Machine-learning estimates, not calculations

ML-estimated r²SCAN+rVV10 run on Pd(001) on B-ended TaB2(0001) (aluminium diboride structure) (remark: this method has passed no lab check, and failed one on pairs that react) finished: interfacial cleavage energy = 4.03 J/m2
ML-estimated r²SCAN+rVV10 run on WN(10-10) [P-6m2]/CdGeAs2(100) [I-42d] junction (remark: this method failed a lab check: work of separation) finished: work of separation (WoS) = 0.79 J/m2
ML-estimated r²SCAN+rVV10 run on Ca2Ta2O7(100) [Fd-3m]/CdO(100) [Fm-3m] junction finished: work of separation (WoS) = 0.92 J/m2
ML-estimated r²SCAN+rVV10 run on ScSi(010) [Cmcm]/ScS(100) [Fm-3m] junction finished: work of separation (WoS) = 0.96 J/m2
ML-estimated r²SCAN+rVV10 run on TbAs(100) [Fm-3m]/CaCd2As2(10-11) [P-3m1] junction (remark: this method failed a lab check: work of separation) finished: work of separation (WoS) = 0.78 J/m2
ML-estimated r²SCAN+rVV10 run on TaB(010) [Cmcm]/Sc5Si3(10-10) [P6_3/mcm] junction finished: work of separation (WoS) = 3.99 J/m2
ML-estimated r²SCAN+rVV10 run on La2O2Se(01-11) [P-3m1]/Sr2Ge(001) [Pnma] junction finished: work of separation (WoS) = 0.68 J/m2
ML-estimated r²SCAN+rVV10 run on YAg(100) [Pm-3m]/TiO2(101) [I4_1/amd] junction (remark: this method failed a lab check: work of separation) finished: work of separation (WoS) = 2.98 J/m2
ML-estimated r²SCAN+rVV10 run on P63/mmc Zr(0001) on Pm-3m YB6(110) finished: work of separation (WoS) = 4.28 J/m2
ML-estimated r²SCAN+rVV10 run on ScAl3(111) [Pm-3m]/GaF3(0001) [R-3c] junction (remark: this method failed a lab check: work of separation) finished: work of separation (WoS) = 2.28 J/m2
ML-estimated r²SCAN+rVV10 run on I4/mcm Ba3TiS5(001) on Pnma SrHfO3(101) finished: work of separation (WoS) = 1.1 J/m2
ML-estimated r²SCAN+rVV10 run on Ta(110) on top of W-terminated tungsten carbide-type WC(0001) (remark: this method has passed no lab check, and failed one on pairs that react) finished: interfacial cleavage energy = 5.59 J/m2